Q: What does ML-r²SCAN+rVV10 give for Pm-3n Mo3Ga(100) on P6222 NbSi2(0001), fit 4 (remark: this method failed a lab check)?
A: The work of separation is 4.55 J/m².

Q: What does ML-r²SCAN+rVV10 give for the tetragonal InGaP<sub>2</sub> (100) [zincblende (110)]/hexagonal barium aluminate (10-10) interface, coincidence cell 2 (remark: this method failed a lab check)?
A: The work of separation is 1.19 J/m².

Q: What does ML-r²SCAN+rVV10 give for the cubic YZn (110)/tetragonal hafnium oxide (001) interface, coincidence cell 2 (remark: this method failed a lab check)?
A: The work of separation is 1.94 J/m².

Q: What does ML-r²SCAN+rVV10 give for the rhombohedral copper gallium oxide (01-12)/cubic boron phosphide (111)B interface, coincidence cell 2 (remark: this method failed a lab check)?
A: The work of separation is 1.54 J/m².

Task: estimate the ML-r²SCAN+rVV10 result for the tetragonal manganese aluminum (201)/cubic calcium sulfide (100) interface (remark: this method failed a lab check).
Answer: work of separation 0.86 J/m²

Q: What does ML-r²SCAN+rVV10 give for the cubic rhodium (111)/orthorhombic AlGaN<sub>2</sub> (010) [wurtzite (10-10)] interface (remark: this method failed a lab check)?
A: The work of separation is 2.69 J/m².

Q: What does ML-r²SCAN+rVV10 give for the tetragonal CuAu (101)/trigonal tellurium (10-10) interface (remark: this method failed a lab check)?
A: The work of separation is 1.08 J/m².

Task: estimate the ML-r²SCAN+rVV10 result for I41/amd Sn(110) on P21/c As2Se3(010), fit 2 (remark: this method failed a lab check).
Answer: work of separation 0.40 J/m²

Q: What does ML-r²SCAN+rVV10 give for the cubic zinc sulfide (110)/trigonal CaCd<sub>2</sub>Sb<sub>2</sub> (10-11) interface (remark: this method failed a lab check)?
A: The work of separation is 0.39 J/m².

Q: What does ML-r²SCAN+rVV10 give for the monoclinic hafnium trisulfide (001)/tetragonal dinickel boride (110) interface (remark: this method failed a lab check)?
A: The work of separation is 2.15 J/m².

Q: What does ML-r²SCAN+rVV10 give for the cubic iron (110)/cubic SiGe (110) interface (remark: this method failed a lab check)?
A: The work of separation is 3.56 J/m².

Task: estimate the ML-r²SCAN+rVV10 result for the cubic zinc selenide (100)/tetragonal tantalum dioxide (110) interface (remark: this method failed a lab check).
Answer: work of separation 0.83 J/m²

Q: What does ML-r²SCAN+rVV10 give for the cubic cobalt (100)/cubic aluminum antimonide (110) interface (remark: this method failed a lab check)?
A: The work of separation is 2.21 J/m².

Q: What does ML-r²SCAN+rVV10 give for the tetragonal zinc tin arsenide (100)/cubic Co<sub>2</sub>MnGe (110) interface (remark: this method failed a lab check)?
A: The work of separation is 2.06 J/m².

Task: estimate the ML-r²SCAN+rVV10 result for the cubic strontium titanate (100)/orthorhombic lanthanum yttrium oxide (100) interface (remark: this method failed a lab check).
Answer: work of separation 2.05 J/m²

Q: What does ML-r²SCAN+rVV10 give for the tetragonal rubidium tetrafluoroaluminate (100)/rhombohedral RbSmSe<sub>2</sub> (11-20) interface (remark: this method failed a lab check)?
A: The work of separation is 0.56 J/m².

Q: What does ML-r²SCAN+rVV10 give for the cubic RbHgF<sub>3</sub> (110)/rhombohedral Ti<sub>5</sub>Al<sub>2</sub>C<sub>3</sub> (0001) interface (remark: this method failed a lab check)?
A: The work of separation is 4.79 J/m².

Task: estimate the ML-r²SCAN+rVV10 result for the orthorhombic indium vanadate (010)/rhombohedral yttrium oxyfluoride (0001) interface, coincidence cell 3 (remark: this method failed a lab check).
Answer: work of separation 0.68 J/m²

Task: estimate the ML-r²SCAN+rVV10 result for the rhombohedral RbHoO<sub>2</sub> (0001)/cubic silicon (110) interface, coincidence cell 2 (remark: this method failed a lab check).
Answer: work of separation 0.42 J/m²

Q: What does ML-r²SCAN+rVV10 give for the orthorhombic Ca<sub>3</sub>Ti<sub>2</sub>O<sub>7</sub> (100)/magnesium selenide (100) (F-43m) interface, coincidence cell 2 (remark: this method failed a lab check)?
A: The work of separation is 1.07 J/m².

Q: What does ML-r²SCAN+rVV10 give for Pm-3m ZrRu(100) on Pmna PdP2O6(010), fit 2 (remark: this method failed a lab check)?
A: The work of separation is 2.44 J/m².

Q: What does ML-r²SCAN+rVV10 give for the hexagonal indium nitride (10-10)/trigonal hafnium disulfide (0001) interface (remark: this method failed a lab check)?
A: The work of separation is 0.50 J/m².

Task: estimate the ML-r²SCAN+rVV10 result for the cubic platinum (111)/tetragonal copper dialuminide (101) interface (remark: this method failed a lab check).
Answer: work of separation 4.67 J/m²

Task: estimate the ML-r²SCAN+rVV10 result for Fd-3m Co3O4(100) on Pcca BiGaO3(010) (remark: this method failed a lab check).
Answer: work of separation 1.27 J/m²